* IrAg3Ga12Lu8 (#69): ML-r2SCAN interband contribution to ε2 at 1 eV 34.4
* ThOSe (P4/nmm), at 300 K: ML-r2SCAN percentage contribution of four-phonon processes to the scattering of heat-carrying phonons 5.24